Estimates, from a fitted model

ML-estimated bandgap [eV]
GaTeCo₀.₉₉Mn₀.₀₁ 0.75
Sr2CaAs2 1.70
SmBV₂O₈ 3.23
O₀.₉₄S₀.₀₆H₁.₅ 7.26
Na₃Pr₂KSe₅ 2.33
ZnSrTeO 2.62
Ga₂Te₃Ag₂Se 1.33
ZnIn2O4 3.07
Cr0.98V0.02PS4 1.36
Li9La2Nd3S12 2.75
Ge₀.₉₉Sb₀.₀₁ 0.71
BiCe₆LiO₁₁ 2.71
TaAgS2O7 3.62
orthorhombic Rb₂N (Pnma, #62) 0.70
Mg₂Sn₀.₈Ga₀.₂ 0.43
Si₂P₂O₉ 8.47